Surrogate-model predictions for materials that may not exist (not first-principles results)

ML-r2SCAN predicts that a neutral aluminum-site vacancy in Li2Al (Pnma, #62) (aluminum-rich environment) has an unrelaxed E_form of 1.51 eV.